Estimates for ideal, clean interfaces

compound, method, remark, result
tetragonal TaO2(100)/orthorhombic NiSi(001), ML-r²SCAN+rVV10, -, separation work 1.4 J m⁻²
cubic NdB6(111)/cubic BaF2(111), ML-r²SCAN+rVV10, this method failed a lab check: work of separation, separation work 0.6 J m⁻²
R-3m Bi(0001) on Pm-3m MgAu(110), ML-r²SCAN+rVV10, -, separation work 0.8 J m⁻²
tetragonal Sn(100)/tetragonal KInTe2(110), ML-r²SCAN+rVV10, this method failed a lab check: work of separation, separation work 0.5 J m⁻²
cubic YZn(100)/SiO2(110) [I-42d], ML-r²SCAN+rVV10, this method failed a lab check: work of separation, separation work 3.1 J m⁻²
Ti-terminated 211 MAX-type Ti2SnC(0001)–Au(001) interface, ML-r²SCAN+rVV10, "this method has passed no lab check, and failed one on pairs that react", ideal work of separation (W_sep) 4.3 J m⁻²
hexagonal Tm(0001)/L12 HfIr3(111), ML-r²SCAN+rVV10, -, separation work 4.3 J m⁻²
F-43m GaAs(100) on P4/nmm PbClF(001), ML-r²SCAN+rVV10, -, separation work 0.5 J m⁻²
Cmc21 MoP2(010) on C2/m As2Te3(100), ML-r²SCAN+rVV10, this method failed a lab check: work of separation, separation work 0.4 J m⁻²
tetragonal HfO2(001)/cubic Cs2SnCl6(100), ML-r²SCAN+rVV10, -, separation work 0.3 J m⁻²
Fm-3m Co2FeSi(110) on P4132 Nb3Al2C(110), ML-r²SCAN+rVV10, -, separation work 4.4 J m⁻²
SiC(100) [F-43m]/cubic HfPdSn(110), ML-r²SCAN+rVV10, -, separation work 4.3 J m⁻²